Estimates, from a fitted model

For each compound: ML-estimated thermal conductivity [W m⁻¹ K⁻¹]; ML-estimated highest optical mode frequency [cm⁻¹]; ML-estimated Young's modulus [GPa]; ML-estimated heat of formation [eV/at.]
PtNiAs (space group F-43m) | 9.4 252 99 -0.33
SnInTe3 | 0.56 196 33.8 -0.28
NaLaSi2O6 (space group P21/m, monoclinic) | 2.10 1054 102 -3.3
Bi2Rb3Br6F3 | 0.306 341 22.6 -1.7
TlSbS0.8Se1.2 | 0.67 268 28.1 -0.32
Ag2BaSe2 | 0.64 163 47.5 -1.0
MgCd2Cl6 | 1.59 298 30.1 -1.6
K2SiBi6Se8S | 0.370 335 37.5 -0.52